Machine-learning estimates, not calculations

estimated r2SCAN+rVV10 gives the tetragonal Pd4S(001)/face-centered cubic Ni(100) interface a work of separation (WoS) of 3.65 J/m². estimated r2SCAN+rVV10 gives the trigonal Ge2Sb2Te5(0001)/hexagonal SrIn2P2(0001) interface a work of separation (WoS) of 1.06 J/m². estimated r2SCAN+rVV10 gives the hexagonal Nb3Se4(11-20)/tetragonal Ba2OTe(001) interface (remark: this method failed a lab check: work of separation) a work of separation (WoS) of 0.37 J/m². estimated r2SCAN+rVV10 gives Fm-3m NiSi2(111) on Fm-3m CdF2(111) (remark: this method failed a lab check: work of separation) a work of separation (WoS) of 0.77 J/m². estimated r2SCAN+rVV10 predicts that Im-3m Cr(100) on Imma BaAg2(011) has a work of separation (WoS) of 1.46 J/m². estimated r2SCAN+rVV10 gives Pm-3m ThRh3(100) on Pnma SrSnO3(101) (remark: this method failed a lab check: work of separation) a work of separation (WoS) of 3.51 J/m². estimated r2SCAN+rVV10 predicts that the tetragonal MgF2(110)/scheelite-type SrZnF4(101) interface has a work of separation (WoS) of 0.97 J/m². estimated r2SCAN+rVV10 predicts that the anti-K2NiF4-type Ca4P2O(001)/tetragonal MgF2(100) interface has a work of separation (WoS) of 0.85 J/m². estimated r2SCAN+rVV10 gives the trigonal TiTe2(0001)/tetragonal Fe2B(101) interface a work of separation (WoS) of 1.19 J/m². estimated r2SCAN+rVV10 predicts that the TaN(10-10) (P-6m2)/orthorhombic perovskite SrNbO3(010) interface has a work of separation (WoS) of 2.4 J/m². estimated r2SCAN+rVV10 gives the orthorhombic LaLuO3(100)/cubic VFeSb(110) interface a work of separation (WoS) of 2.14 J/m². estimated r2SCAN+rVV10 gives the fcc Cu(100)/tetragonal K2PdCl4(201) interface (remark: this method failed a lab check: work of separation) a work of separation (WoS) of 0.64 J/m². estimated r2SCAN+rVV10 gives I4/mcm W2B(101) on Pnma BaH2(011) (remark: this method failed a lab check: work of separation) a work of separation (WoS) of 1.88 J/m². estimated r2SCAN+rVV10 predicts that Fm-3m NbC(100) on P-3m1 HfS2(0001) (remark: this method failed a lab check: work of separation) has a work of separation (WoS) of 0.87 J/m². estimated r2SCAN+rVV10 gives the tetragonal MoSi2(110)/rhombohedral Sb(0001) interface a work of separation (WoS) of 1.71 J/m². estimated r2SCAN+rVV10 predicts that the trirutile-type MgTa2O6(100)/wolframite-type ZnWO4(010) interface has a work of separation (WoS) of 0.89 J/m². estimated r2SCAN+rVV10 predicts that the tetragonal PdHg(101)/orthorhombic AlGaN2(010) [wurtzite (10-10)] interface (remark: this method failed a lab check: work of separation) has a work of separation (WoS) of 1.79 J/m². estimated r2SCAN+rVV10 predicts that P63/mmc AlTi4N3(0001) on Pnma PdSi(101) has a work of separation (WoS) of 4.14 J/m². estimated r2SCAN+rVV10 gives the rhombohedral InBO3(10-14)/orthorhombic TlAgTe(100) interface a work of separation (WoS) of 0.54 J/m². estimated r2SCAN+rVV10 gives W(110) on Sr-ended SrZrO3(010) (orthorhombic perovskite structure) (remark: this method failed a lab check: a work of adhesion's change between two substrates) an interfacial cleavage energy of 1.25 J/m². estimated r2SCAN+rVV10 gives the orthorhombic CoB(001)/tetragonal Pd4Se(100) interface a work of separation (WoS) of 4.35 J/m². estimated r2SCAN+rVV10 gives I-42d ZnSnP2(100) on Pa-3 RuS2(100) a work of separation (WoS) of 1.25 J/m². estimated r2SCAN+rVV10 gives the hexagonal BaAg5(0001)/hexagonal Pt2Si3(0001) interface a work of separation (WoS) of 1.86 J/m². estimated r2SCAN+rVV10 gives the hexagonal BaAg5(11-21)/face-centered cubic Rh(110) interface a work of separation (WoS) of 2.83 J/m².